Values estimated by a neural network for possibly hypothetical materials.

ML-r2SCAN gives Ba2Au3InGa4 (P-4m2) a plasma frequency of 4.51 eV.
ML-HSE06 gives Pd on Zn's site in CdZn4Te4S (Imm2) (remark: further charges may be stable) a (+/0) thermodynamic transition level above the valence band edge of 0.01 eV.
ML-r2SCAN predicts that SrAl2O4 (Ama2) (remark: without LO-TO splitting) has a highest phonon wavenumber at q = 0 (without LO–TO splitting) of 921 cm-1.
ML-HSE06 with spin-orbit coupling where it matters gives Tl2HfSb2Se6 (P-3, trigonal) an electron effective mass of 0.49 m₀.
ML-r2SCAN predicts that amorphous Fe34Co34La21Zr11 (remark: a learned potential made the glass) has an E_form of 0.06 eV atom⁻¹.
ML-r2SCAN predicts that AgPb2RuF8 (P-1, triclinic) has a shear modulus μ of 15.3 GPa.
ML-r2SCAN+rVV10 gives Li2RbSb (P63/mmc) a mh of 0.77 m₀.
an ML model of a learned potential gives melt-quenched amorphous Si0.49Ta0.32Mg0.19Ox a mass density of 4.18 g/cm3.